These calculated values have been blurred a little, so none is exact.

With approximate HSE06 hybrid DFT, the binding energy (positive if they attract) (between neutral defects) for a nearest-neighbor Sr_Hf–Ti_Hf pair in ferroelectric orthorhombic HfO2 (remark: the host may rearrange around Sr_Hf–Ti_Hf(0)) is about 0.46 eV.
This section concerns diffusion of O-site Cl via O vacancies in bixbyite Sc2O3 (q = +1) (remark: At the lowest form or the saddle a carrier is only weakly bound, and spreads over much of the supercell), whose migration barrier (in all three dimensions) in approximate r2SCAN meta-GGA is about 2.8 eV.
Approximate r2SCAN meta-GGA predicts the unrelaxed work of separation for Ni3Nb in contact with a-HfSiO4 (remark: a learned potential made the glass) to be 0.98 J/m².
Entry for a nearest-neighbor H_i–H_i pair in baddeleyite (ZrO2): approximate HSE06 hybrid DFT binding energy (positive if they attract) (between neutral defects) = 3.15 eV.
Evaluating the transition level above valence band (+1/0) for a nearest-neighbor Al_Sn–V_O pair in rutile SnO2 (remark: at or just beyond a band edge in HSE06) with approximate r2SCAN meta-GGA gives 1.74 eV.
For diffusion of Pt-site Zr via Pt vacancies in fcc Pt, the approximate r2SCAN meta-GGA migration barrier (in all three dimensions) is 1.21 eV.
For reference, the approximate r2SCAN meta-GGA migration barrier (in all three dimensions) for Hf migration by the interstitial mechanism in SiC (F-43m, 3C, charge +4) is 3.08 eV.
The entry for Ba on Hf's site next to N on O's site in monoclinic HfO2 (P21/c) records the approximate r2SCAN meta-GGA metastable transition level above valence band (-2/-3) as 2.41 eV.
We consider diffusion of Au-site Ni via Au vacancies in fcc Au (remark: 2 of the search's elastic bands or relaxations gave no result, which could hide a lower path), for which the approximate r2SCAN meta-GGA top of the highest hop in which the guest moves is 0.82 eV.
Approximate PBE0 binding energy (positive if they attract) (F_O(+1) + S_O(+2) → F_O–S_O(+3)) for a nearest-neighbor F_O–S_O pair in monoclinic HfO2 (P21/c) (remark: a level of F_O–S_O may be missing): about 0.02 eV.
For the valence offset (film less substrate) for the BP(110)/SnSe(100) (Pnma) heterointerface, the approximate r²SCAN+rVV10 with HSE06 band edges value is about -0.35 eV.
If approximate HSE06 hybrid DFT is used for Y on Hf's site next to a vacancy of O in HfSiO4 (I41/amd), the resulting binding energy (positive if they attract) (between neutral defects) is 3.03 eV.
Modelling the Ba3As14(010)/CaO2(001) heterointerface with approximate r²SCAN+rVV10 with HSE06 band edges, one finds that the valence offset (film less substrate) is 2.3 eV.
